This document contains no calculations or measurements, only machine-learned estimates of what each named method would give. Some random noise has been added.

In the ML-r2SCAN+rVV10 description of Cr(110) deposited over Cl at 12.9 atoms per nm² on CrB-type NbB(111) (remark: this method has passed no lab check, and failed one on pairs that react), the work of separation (relaxed separated slabs minus the joined interface, per unit area, with the impurity on its preferred side) is 1.97 J/m².
Property: relaxed work of separation (impurity left on the energetically preferred surface); system: FeSi-type CoSi(001) coated with Hf(0001), with 1 ML of N at the boundary (remark: not checked against measurements); ML-r2SCAN value: 2.2 J/m².
The ML-r2SCAN solute segregation energy (energy with the dopant at its preferred interface site less that with it in the semiconductor) for the Cr (bcc)/Ge(001) heterointerface hosting one Al atom in place of a host Ge atom (remark: an idealized interface) is -0.03 eV.
The value we adopt for the ML-r2SCAN interfacial dopant segregation energy of the W_i defect where Na meets Ge(110) (remark: an idealized interface) is -1.39 eV.
Here the interface segregation energy for an extra Mn atom between lattice sites at the buried interface of TiN-covered Ge(110) (remark: an idealized interface) is given by ML-r2SCAN as -3.7 eV.
For reference, the ML-r2SCAN segregation energy (negative when the best interface site is more stable than a site inside the semiconductor) for substitutional Se at the plane of contact between Mo (bcc) and Ge(001) (remark: an idealized interface) is about -2.4 eV.
Within ML-r2SCAN, the segregation energy (best interface site versus semiconductor bulk, negative values favour pile-up) for the Ni interstitial at the interface between amorphous In0.9P0.1O1.6 and Si(001) (remark: an idealized interface; a learned potential made the glass) comes to -0.47 eV.
ML-r2SCAN puts the work of adhesion (energy per area to part the interface into relaxed surfaces, leaving the impurity where the energy is lower) for the Sb(0001)/TiSi2(001) (C54 structure) interface after the addition of 11.7 atoms/nm² of N (remark: not checked against measurements) at 0.1 J/m2.
The ML-r2SCAN prediction for the relaxed adhesion energy (work per area to split the interface, minimized over which surface keeps the impurity) of Au(111) on LiTaO3(10-10) (lithium niobate structure) with 4.3e14 atoms/cm² of S trapped beneath the film (remark: not checked against measurements) is about 0.04 J/m².
The relaxed film-substrate work of separation for the interface between W(110) and rock salt-type TiC(001) containing N at a coverage of 2/3 ML (remark: not checked against measurements), according to ML-r2SCAN, is 1.74 J/m2.
What does ML-r2SCAN give for the relaxed separation work of the Au(001)/X2 oxyorthosilicate-type Y2SiO5(-111) boundary decorated with B impurities at 9.2e14 cm⁻² (remark: not checked against measurements)? 1.3 J/m².
The ML-HSE06 value of the attachment energy (one extra neutral interstitial joining a neutral cluster, positive if bound) for the Mn_i defect attached to the vacancy-dopant cluster Al2V in silicon is about 2.9 eV.
